formula & theory & result \\
\hline
interface of HgxCd1−xS (x = 0.3125) with In0.875Al0.125As0.1875P0.8125 on InP(001) & ML-HSE06 with spin–orbit coupling & predicted band gap Eg of In0.875Al0.125As0.1875P0.8125 1.42 eV \\
Si0.9375Ge0.0625/Si0.875Sn0.125 on Si(001) & ML-HSE06 with spin–orbit coupling & predicted band gap Eg of Si0.875Sn0.125 0.591 eV \\
interface of InxGa1−xAs (x = 0.125) with InxGa1−xAs (x = 0.625) on GaAs(001) & ML-HSE06 with spin–orbit coupling & predicted band gap Eg of In0.625Ga0.375As 0.594 eV \\
MgSe/In0.125Ga0.875As0.375P0.625 on GaAs0.375P0.625(001) & ML-HSE06 with spin–orbit coupling & predicted band gap Eg of In0.125Ga0.875As0.375P0.625 1.96 eV \\
interface of InxGa1−xSb (x = 0.25) with InAs1−xPx (x = 0.1875) on AlSb(001) & ML-HSE06 with spin–orbit coupling & predicted band gap Eg of InAs0.8125P0.1875 0.307 eV \\
InAs0.875Sb0.125/Hg0.0625Zn0.8125Mg0.125Te on GaSb(001) & ML-HSE06 with spin–orbit coupling & predicted band gap Eg of Hg0.0625Zn0.8125Mg0.125Te 1.82 eV \\
interface of Si1−xGex (x = 0.15625) with Si1−xGex (x = 0.5) on InP(001) & ML-HSE06 with spin–orbit coupling & predicted band gap Eg of Si0.5Ge0.5 0.442 eV \\
interface of GaAs1−xPx (x = 0.3125) with Si1−xGex (x = 0.9375) on Si0.78125Ge0.21875(001) & ML-HSE06 with spin–orbit coupling & predicted band gap Eg of Si0.0625Ge0.9375 0.614 eV \\
interface of InP with InxAl1−xSb (x = 0.5) on InAs(110) & ML-HSE06 with spin–orbit coupling & predicted band gap Eg of In0.5Al0.5Sb 0.85 eV \\
Sn/Si0.71875Ge0.28125 on InP(001) & ML-HSE06 with spin–orbit coupling & predicted band gap Eg of Si0.71875Ge0.28125 0.393 eV \\
interface of In0.3125Ga0.6875As0.0625P0.9375 with AlAs1−xPx (x = 0.4375) on AlAs0.1875P0.8125(001) & ML-HSE06 with spin–orbit coupling & predicted band gap Eg of AlAs0.5625P0.4375 1.94 eV \\
interface of In0.125Al0.4375Ga0.4375As with Al0.0625Ga0.9375As0.75Sb0.25 on GaAs(001) & ML-HSE06 with spin–orbit coupling & predicted band gap Eg of Al0.0625Ga0.9375As0.75Sb0.25 1.03 eV \\
interface of InxGa1−xAs (x = 0.875) with GaAs1−xSbx (x = 0.9375) on InAs(001) & ML-HSE06 with spin–orbit coupling & predicted band gap Eg of GaAs0.0625Sb0.9375 0.535 eV \\
interface of GaAs1−xPx (x = 0.875) with InxGa1−xAs (x = 0.1875) on GaAs0.5P0.5(110) & ML-HSE06 with spin–orbit coupling & predicted band gap Eg of In0.1875Ga0.8125As 1.06 eV \\
interface of In0.125Al0.875As0.5625Sb0.4375 with InxAl1−xP (x = 0.9375) on InP(001) & ML-HSE06 with spin–orbit coupling & predicted band gap Eg of In0.9375Al0.0625P 1.47 eV \\
interface of Si1−xGex (x = 0.21875) with Si1−xGex (x = 0.5) on Si0.6875Ge0.3125(001) & ML-HSE06 with spin–orbit coupling & predicted band gap Eg of Si0.5Ge0.5 0.94 eV \\